Surrogate-model predictions

We ran surrogate r²SCAN+rVV10 on a rock-salt KI(110)/ferroelectric orthorhombic HfO2(110) junction and found that its interface separation energy is 0.71 J/m2. When a cubic RuAl(100)/tetragonal Ta4N5(100) junction is calculated with surrogate r²SCAN+rVV10, the interface separation energy is 4.69 J/m2. When P-421c Pd4S(100) on Pmmn TaNi3(001) is calculated with surrogate r²SCAN+rVV10, the interface separation energy is 3.96 J/m2. When a cubic ZrRu(111)/fcc Co(111) junction is calculated with surrogate r²SCAN+rVV10, the interface separation energy is 3.99 J/m2. We ran surrogate r²SCAN+rVV10 on a tetragonal Ti5Te4(110)/hexagonal MgTe(10-10) junction (remark: this method failed a lab check: work of separation) and found that its interface separation energy is 0.3 J/m2. We ran surrogate r²SCAN+rVV10 on a cubic Fe3O4(110)/hexagonal SrP(10-10) junction (remark: this method failed a lab check: work of separation) and found that its interface separation energy is 2.19 J/m2. We ran surrogate r²SCAN+rVV10 on Fd-3m PrMg2(111) on P213 CoSi(100) and found that its interface separation energy is 2.93 J/m2. When a hexagonal Pd2Si(0001)/fluorite-type PtIn2(110) junction is calculated with surrogate r²SCAN+rVV10, the interface separation energy is 2.39 J/m2.